ML estimates for known or invented materials:

| compound | space group | functional | reflectance at 450 nm [%] |
|---|---|---|---|
| La3Mg13In2Pt6 | R3m | ML-r2SCAN meta-GGA | 52 |
| Ag2 Ge2 Sm1 | No. 139 | ML-r2SCAN meta-GGA | 46 |
| In3 Pt1 Sn2 Y3 | No. 189 | ML-r2SCAN meta-GGA | 52 |
| Ag3 Au8 La8 Sr3 | No. 71 | ML-r2SCAN meta-GGA | 48 |
| IrZn2Sb | R-3m | ML-r2SCAN meta-GGA | 47 |
| Al4 K1 Pt2 Sn1 Yb1 | No. 129 | ML-r2SCAN meta-GGA | 48 |
| YSc4B2 | R-3m | ML-r2SCAN meta-GGA | 44 |
| As2 Ni1 Zr6 | No. 189 | ML-r2SCAN meta-GGA | 48 |